Surrogate-model predictions

According to estimated HSE06 hybrid DFT, the Al–Mo complex (Al$_{B}$–Mo$_{B}$) in cubic BAs (F$\bar{4}$3m, no. 216) (remark: shallow levels aren't counted) has a (3+/2+) charge transition level above the VBM of 0.09 eV.

According to ML-estimated HSE06 hybrid DFT, the N–Fe complex (N$_{O}$–Fe$_{i}$) in alpha-Al$_2$O$_3$ (R$\bar{3}$c, no. 167) (remark: shallow levels aren't counted) has a (4+/3+) charge transition level above the VBM of 0.3 eV.

At the ML-predicted HSE06 hybrid DFT level, In on Hf's site next to Mn on Hf's site in HfO2 (Pca21) (remark: shallow levels aren't counted) shows a (2-/3-) charge transition level above the VBM of 3.3 eV.

According to surrogate HSE06 hybrid DFT, As on O's site next to interstitial Be in HfSiO4 (I41/amd) (remark: shallow levels aren't counted) has a (5+/3+) charge transition level above the VBM of 1.14 eV.

At the estimated HSE06 hybrid DFT level, a pair made of Bi at a substitutional site and vanadium in an interstitial position in Si (remark: shallow levels aren't counted) shows a (2+/+) charge transition level above the VBM of 0.57 eV.

According to estimated HSE06 hybrid DFT, the Nb–Ti complex (Nb$_{Be}$–Ti$_{Be}$) in α-BeO (remark: shallow levels aren't counted) has a (-/2-) charge transition level above the VBM of 8.6 eV.

According to estimated HSE06 hybrid DFT, the F–F complex (F$_{As}$–F$_{i}$) in GaAs (gallium arsenide) (remark: shallow levels aren't counted) has a (+/-) charge transition level above the VBM of 1.19 eV.

At the ML-estimated HSE06 hybrid DFT level, a boron dopant on a zinc site adjacent to a carbon dopant on a sulfur site in zinc-blende ZnS (#216) (remark: shallow levels aren't counted) shows a (0/-) charge transition level above the VBM of 1.07 eV.